Estimates, from a fitted model

Columns: ML-estimated electron affinity [eV]; ML-estimated α_L [ppm/°C]; ML-estimated Debye temperature [K]; ML-estimated volume per atom [Å³]
F is 4.4, 44.1, 157, 15.15
CaAgP0.99As0.01 [P-62m, No. 189] is 3.2, 16.2, 327, 19.94
Na0.25K0.75O1.87 is 2.7, 33.3, 270, 16.75
RbSnCl3 [Pm-3m] is 3.5, 26.0, 173, 33.0
CH5N2GeBr3 is 3.5, 29.3, 180, 16.69
Ti2P4I6O35 is 6.1, 13.0, 355, 14.51
CsLaSBrCl is 1.7, 24.4, 166, 34.9
CsNa2Bi [Fm-3m, No. 225] is 1.9, 38.0, 144, 33.9
KAu is 2.0, 35.9, 147, 30.5
CsBiO2 is 1.1, 24.3, 149, 23.7
La2Al0.08Ga3.92O9 is 2.1, 8.3, 444, 13.10
P2S3 [P21/c, No. 14] is 3.6, 25.4, 229, 23.0
SrAlSnH6Cl3 is 2.2, 23.0, 209, 17.89
CoS2Sr is 3.2, 14.2, 291, 21.4
GeH5CN2Cl3 is 3.2, 27.7, 222, 14.71
InH5CI3N2 is 3.6, 27.2, 142, 20.5
BaAg2SnTe4 is 4.2, 17.1, 142, 32.8
SnH6CCl3O [Pc] is 3.1, 29.7, 186, 15.15
GeH6CI3N is 3.8, 28.0, 156, 19.19
SbTeP2N3Cl10 is 3.9, 28.7, 153, 27.0
ZnSiGeTe4 is 4.3, 13.0, 187, 29.7